Task: estimate the ML-r²SCAN+rVV10 result for the (110) surface plane of Ba2PdCeO6 (space group Fm-3m).
Answer: ionization potential (IP) 5.68 eV

Task: estimate the ML-DFT-r2SCAN result for the (001) surface of Ca4ZrN4 (space group P-1).
Answer: ionization potential (IP) 2.24 eV

Task: estimate the ML-r²SCAN+rVV10 result for the (0001) surface of Ga2S3 (space group R-3c).
Answer: ionization potential (IP) 6.99 eV

Task: estimate the ML-DFT-r2SCAN result for the (100) surface plane of Ga2AlAsSe3 (space group P4/ncc).
Answer: ionization potential (IP) 5.78 eV